Machine-learning estimates, not calculations

zincblende AlAs, migration of the N_As–Vac_As pair, +3 charge state by surrogate r2SCAN -> migration barrier 2.2 eV
sinoite (Si2N2O), S-Ge pair (SN–GeSi) by surrogate HSE06 (remark: shallow levels aren't counted) -> E(-1/-3) - E_VBM 6.39 eV
bixbyite In2O3, N-K pair (N_i–K_i) by ML-estimated HSE06 (remark: shallow levels aren't counted) -> E(+2/+1) - E_VBM 1.64 eV
fluorite CaF2, Na-Hf pair (NaCa–HfCa) by estimated HSE06 -> binding energy of the complex (neutral defects, positive = bound) 7.31 eV